Estimates for ideal, clean interfaces

ML-predicted r2SCAN+rVV10 run on Cs2PbCl6(110) with a Sr3GeO(100) overlayer finished: W_sep = 1.78 J m⁻²
ML-predicted r2SCAN+rVV10 run on InGaSb2(001) [zincblende (100)] with a Ta4N5(100) overlayer (remark: this method failed a lab check: work of separation) finished: W_sep = 1.6 J m⁻²
ML-predicted r2SCAN+rVV10 run on Cmcm CaAg(001) on Pm-3m TiRe(100) finished: W_sep = 2.74 J m⁻²
ML-predicted r2SCAN+rVV10 run on Im-3m Cr(100) on Pm-3m LiTl(100) finished: W_sep = 2.08 J m⁻²
ML-predicted r2SCAN+rVV10 run on ThTe(110) with a Ru2Si(001) overlayer finished: W_sep = 3.54 J m⁻²
ML-predicted r2SCAN+rVV10 run on Al2O3(100) (β-gallia structure)–Cr(110) interface (remark: this method failed a lab check: a work of adhesion's change between two substrates) finished: W_sep = 0.8 J m⁻²
ML-predicted r2SCAN+rVV10 run on HfB2(10-11) with a Pd13Te3(111) overlayer finished: W_sep = 3.79 J m⁻²
ML-predicted r2SCAN+rVV10 run on PtO2(010) with a Nb6C5(110) overlayer (remark: this method failed a lab check: work of separation) finished: W_sep = 4.33 J m⁻²
ML-predicted r2SCAN+rVV10 run on TiH2(112) with a TiRe(110) overlayer finished: W_sep = 4.11 J m⁻²
ML-predicted r2SCAN+rVV10 run on Fm-3m Pt(111) on Im-3m V(100) finished: W_sep = 5.86 J m⁻²
ML-predicted r2SCAN+rVV10 run on Pd3Sn(100) with a Na(100) overlayer finished: W_sep = 1.7 J m⁻²
ML-predicted r2SCAN+rVV10 run on I-42d ZnSnAs2(110) on P63/mmc InSe(0001) finished: W_sep = 0.19 J m⁻²
ML-predicted r2SCAN+rVV10 run on P4/mmm BaNb7O9(001) on I4/mmm ZrH2(101) finished: W_sep = 1.26 J m⁻²
ML-predicted r2SCAN+rVV10 run on B6O(01-12) with a Ca3Ti2O7(100) overlayer finished: W_sep = 2.14 J m⁻²
ML-predicted r2SCAN+rVV10 run on P-6m2 WN(10-10) on P4/mmm SrNb4O6(001) finished: W_sep = 2.31 J m⁻²
ML-predicted r2SCAN+rVV10 run on P-3m1 PtS2(0001) on F-43m CdTe(111)B finished: W_sep = 0.3 J m⁻²
ML-predicted r2SCAN+rVV10 run on Cu2ZnSnS4(100) with a NdZn(110) overlayer (remark: this method failed a lab check: work of separation) finished: W_sep = 2.3 J m⁻²
ML-predicted r2SCAN+rVV10 run on Pd2Si(0001) with a Ti(10-10) overlayer finished: W_sep = 4.14 J m⁻²
ML-predicted r2SCAN+rVV10 run on ScSe(100) with a NbAs(001) overlayer finished: W_sep = 2.27 J m⁻²
ML-predicted r2SCAN+rVV10 run on TaP(101) with a Ta2C(10-10) overlayer finished: W_sep = 4.79 J m⁻²
ML-predicted r2SCAN+rVV10 run on Ar(111) with a CuAl2(211) overlayer (remark: this method failed a lab check: work of separation) finished: W_sep = 0.15 J m⁻²
ML-predicted r2SCAN+rVV10 run on NaCl(110) (rock salt structure)–Pd(111) interface (remark: this method failed a lab check: a work of adhesion's change between two substrates) finished: W_sep = 0.73 J m⁻²
ML-predicted r2SCAN+rVV10 run on BaNb4O6(100) with a Fe2B(101) overlayer finished: W_sep = 3.41 J m⁻²
ML-predicted r2SCAN+rVV10 run on Cc Cu2SiS3(010) on Fm-3m Cs2SnCl6(110) finished: W_sep = 0.37 J m⁻²
ML-predicted r2SCAN+rVV10 run on P21/m TaSe3(001) on F-43m BeSe(110) (remark: this method failed a lab check: work of separation) finished: W_sep = 0.35 J m⁻²
ML-predicted r2SCAN+rVV10 run on Ac(110) with a LaMg3(100) overlayer finished: W_sep = 1.49 J m⁻²
ML-predicted r2SCAN+rVV10 run on CaCO3(0001) with a Ba3Nb2O8(0001) overlayer finished: W_sep = 0.4 J m⁻²
ML-predicted r2SCAN+rVV10 run on Ta2Se(001) with a Ti5Se4(100) overlayer finished: W_sep = 0.46 J m⁻²
ML-predicted r2SCAN+rVV10 run on HfO2(001) (baddeleyite structure)–La(001) interface (remark: this method failed a lab check: a work of adhesion's change between two substrates) finished: W_sep = 2.16 J m⁻²
ML-predicted r2SCAN+rVV10 run on C(110) (diamond structure)–Ti(0001) interface (remark: this method failed its lab check) finished: W_sep = 6.44 J m⁻²
ML-predicted r2SCAN+rVV10 run on Ti2GaN(10-10) with a Bi(0001) overlayer finished: W_sep = 1.03 J m⁻²
ML-predicted r2SCAN+rVV10 run on I4/mmm Hf3Te2(001) on Pna21 CdP2(010) (remark: this method failed a lab check: work of separation) finished: W_sep = 0.34 J m⁻²